Surrogate-model predictions

| Crystal | Method | W_sep [J m-2] |
|---|---|---|
| orthorhombic NiB(110)/tetragonal Mo2N(100) stack | surrogate r2SCAN+rVV10 | 3.34 |